Approximate values: calculated results with some random noise added.

The value we adopt for the approximate HSE06 hybrid DFT energy relative to the main interface site (as an interstitial, in the interior of Si) of Cu as an interstitial at the interface of Si on Si0.75Ge0.25(001) (1.66×10¹⁴ per cm²) (remark: the alloy is an ordered stand-in) is about 0.04 eV.
Next is the Fe_Ga–C_O complex in β-Ga2O3, where approximate HSE06 hybrid DFT puts the binding energy (positive if they attract) (between neutral defects) at about -0.39 eV.
When Bi substituting for Si at the interface between GaP and the Si(001) substrate (1.69×10¹⁴ atoms/cm²) is treated with approximate r2SCAN meta-GGA, the segregation energy (from the interior of Si) is about 0.0 eV.
The approximate r2SCAN meta-GGA prediction for the shift of the band offsets (Si0.75Ge0.25 less Si) of a substitutional C impurity (Ge or Si site) at the Si0.75Ge0.25-on-Si(110) interface (1.19×10¹⁴ atoms/cm²) (remark: the alloy is an ordered stand-in) is -0.03 eV.
The predicted partition energy (inside Ge less inside Si0.25Ge0.75) for the Ge/Si0.25Ge0.75(001) heterojunction with an interfacial Ge or Si atom replaced by Sn (1.59×10¹⁴ atoms/cm²) (remark: the alloy is an ordered stand-in), using approximate r2SCAN meta-GGA, is about 0.13 eV.
In this work, the metastable transition level below conduction band (+4/+3) for the Mg_Hf–C_O complex in HfO2 (Pca21, orthorhombic) at the approximate HSE06 hybrid DFT level is about 3.1 eV.
The short answer is that the approximate r2SCAN meta-GGA transition level above valence band (0/-1) for F on O's site next to Si on Hf's site in monoclinic HfO2 (P21/c) is about 3.47 eV.
In the approximate HSE06 hybrid DFT description of Mg in place of Ga or In at the interface of In0.5Ga0.5As on InP(001) (1.43×10¹⁴ per cm²), the segregation energy (from the interior of In0.5Ga0.5As) is about 0.01 eV.
According to approximate r2SCAN+rVV10 with HSE06 band edges, the hole barrier from the lower sheet into the upper for the LaOBr/PbI2 vdW heterojunction (remark: this method failed a lab check: barrier for holes) equals about 1.31 eV.
When Cr dissolved in Mo at 550 K is treated with approximate r2SCAN meta-GGA, the free energy of segregation to grain boundaries is about -0.61 eV.
In this work, the conduction offset (film less substrate) for I4/mmm Li2CN2(101) on P4mm BaTiO3(110) at the approximate r2SCAN+rVV10 with HSE06 band edges level is about 2.5 eV.
For substitutional B on the Al or Ga site at the Al0.25Ga0.75As/GaAs(001) heterointerface (1.56×10¹⁴ atoms/cm²), approximate r2SCAN meta-GGA gives the segregation energy (from the interior of GaAs) as about -0.07 eV.
Result for substitutional Fe on the Al or Ga site at the Al0.5Ga0.5As/GaAs(001) heterointerface (1.56×10¹⁴ atoms/cm²), approximate HSE06 hybrid DFT level, segregation energy (from the interior of GaAs): about 0.00 eV.
The entry for P on Si's site next to a vacancy of O in HfSiO4 (I41/amd) records the approximate HSE06 hybrid DFT metastable transition level below conduction band (+1/0) as 1.31 eV.
[approximate r2SCAN meta-GGA] The top of the highest hop in which the guest moves for migration of the Cl_O–V_O pair in θ-Al2O3 (C2/m, monoclinic, charge state +3) is 1.84 eV.
Approximate r2SCAN (VASP, relaxed) puts the segregation energy from the bulk for sample 17 of Si0.5Ge0.5 contacted by amorphous Ti0.50(Si,Ge)0.50 with the Si atom at site 1 of plane 4 (adjacent to 2 Ge and 2 Si) replaced by Al at about -0.2 eV.
Evaluating the migration barrier (in all three dimensions) for interstitial Ru diffusion in zinc-blende GaAs (F-43m, cubic, charge state 0, unpaired electrons: 2) (remark: The search reached its limit of time before it had tried every likely hop, so a lower path is likelier than usual) with approximate r2SCAN meta-GGA gives 0.70 eV.
This section concerns Si migration by the vacancy mechanism in SnO2 (P42/mnm, rutile, on Sn's site, paired with a vacancy of Sn, charge -4), whose migration barrier (along [0 0 1]) in approximate r2SCAN meta-GGA is about 2.08 eV.
